Predictions of a model fitted to DFT for materials that may not exist.

Crystal; Symmetry; Case; Functional; Remark; Result
amorphous Si77Nb20W3 oxide; -; -; ML-r2SCAN with HSE06's shift; "a learned potential made the glass; this method failed a lab check"; predicted Tauc gap 4.9 eV
a-Ga0.68Nb0.32O1.82; -; -; ML-r2SCAN+rVV10; a learned potential made the glass; density 4.8 g/cm³
Ag(111)/AgCoO2(10-10) junction; -; -; ML-r2SCAN+rVV10; this method failed a lab check; work of separation 1.4 J/m²
FeNb2O6; Pbcn; (001) surface, from the bulk band edges; ML-r2SCAN+U; -; ionization potential 6.1 eV
HfN(100)/1L-α-In2Se3 (tetrahedral In down); -; -; ML-r2SCAN+rVV10; -; unrelaxed work of separation 2.1 J/m²
K16Cd2TePb8Cl34; P4/nmm, tetragonal; -; ML-r2SCAN+rVV10; -; hole mass 1.0 m_e
Ta(110)/1L-ZrSe2; -; -; ML-r2SCAN+rVV10; -; unrelaxed work of separation 2.3 J/m²
Na2PtSe2; Cmc21, orthorhombic; vacancy on the Se sublattice; ML-HSE; further charges may be stable; transition level above valence band (0/-1) 1.7 eV